AgO2N2H4S (P-1, no. 2) by ML-r2SCAN and r2SCAN+rVV10 => electronic permittivity 3.2
CaTa2O4 (Pmm2) by ML-PBE0 => electronic permittivity 7.0
Ag2CrS4 (I-42m, no. 121) by ML-r2SCAN and r2SCAN+rVV10 => electronic permittivity 9
NbReTe4 (Pmma, no. 51) by ML-DFT-HSE06 => electronic permittivity 15